# Estimates from a network trained on simulations for known or invented materials (not first-principles results)

Calculations on monoclinic CaCo$_{2}$NiO$_{6}$ [No. 12] (temperature: 300 K) with ML-DFT-r2SCAN yield a lattice thermal conductivity without isotope scattering of 30 W/mK.
With ML-r2SCAN+U, we obtain for Rb2NaGdF6 [Fm-3m] (at 300 K) a lattice thermal conductivity without isotope scattering of 1.0 W/mK.
With ML-r2SCAN with HSE06 band edges, we obtain for an YIn$_{3}$ contact to AlGaAs$_{2}$ (001) (remark: this method failed a lab check) an electron Schottky barrier of 0.6 eV.
With ML-DFT-r2SCAN, we obtain for a (110) slab of orthorhombic HfMnZn$_{2}$ [No. 31] a γ$_{surf}$ of 1.7 J m⁻².
Calculations on R-3m NaHF2(11-20) on Cmme Pb2OClF(001), fit 2 with ML-r2SCAN+rVV10 with HSE06 band edges yield a valence band lineup (NaHF$_{2}$ measured from Pb$_{2}$OClF) of -3.2 eV.
Calculations on Mg8PoSe6O [P3] with ML-DFT-r2SCAN yield an average LTC at room temperature excluding isotope scattering, from r2SCAN Boltzmann transport calculations of 4 W/mK.
Calculations on triclinic copper niobate [No. 2] with ML-DFT-r2SCAN (remark: without LO-TO splitting) yield a top zone-centre optical mode of 876 cm-1.
Calculations on Sc migration by the interstitial mechanism in Hf2Sc2O7 [Fd-3m] (charge: 3, path: the easiest) with ML-HSE06 on a learned potential's paths yield a migration barrier E$_{m}$ of 1.4 eV.